Estimates for ideal, clean interfaces

[surrogate r2SCAN+rVV10] orthorhombic CoAsS(120) with a monoclinic Sr₂B₂O₅(100) overlayer: work of separation W_sep = 0.7 J m-2
[surrogate r2SCAN+rVV10] P43212 Y2Ge2O7(001) on R-3m SrZrN2(10-14): work of separation W_sep = 1.3 J m-2
[surrogate r2SCAN+rVV10] rhombohedral HgIn(011̄2) with a tetragonal TiAl(001) overlayer: work of separation W_sep = 3 J m-2
[surrogate r2SCAN+rVV10] Pm-3m CsPbF3(100) on R-3m NaHF2(01-12): work of separation W_sep = 0.3 J m-2
[surrogate r2SCAN+rVV10] rocksaline MgMoN₂(101̄0) with a perovskite SrBiO₃(011) overlayer: work of separation W_sep = 2.2 J m-2
[surrogate r2SCAN+rVV10] C2/m CuAl(001) on Fm-3m SnTe(100) (remark: this method failed a lab check: work of separation): work of separation W_sep = 1.4 J m-2
[surrogate r2SCAN+rVV10] monoclinic Ni₃Sn₄(201̄) with a hexagonal Hf₂S(0001) overlayer: work of separation W_sep = 3.4 J m-2
[surrogate r2SCAN+rVV10] L12 HfIr₃(111) with a tetragonal Nb₅Si₃(101) overlayer: work of separation W_sep = 4.9 J m-2